Machine-learning estimates, not calculations

- Ir3Si(001)/monoclinic HZO(001) [ferroelectric hafnia (100)] interface: estimated r2SCAN+rVV10 (remark: this method failed a lab check: work of separation) work of separation 1.9 J/m²
- Cmcm TlI(111) on R-3m RbHoO2(10-11): estimated r2SCAN+rVV10 work of separation 0.65 J/m²
- Co2FeAl(111)/indium(101) interface: estimated r2SCAN+rVV10 work of separation 2.4 J/m²
- film of sodium(110) on TiSi-terminated pentatitanium trisilicide (0001) (Mn5Si3 structure): estimated r2SCAN+rVV10 (remark: this method has passed no lab check, and failed one on pairs that react) work of separation 1.21 J/m²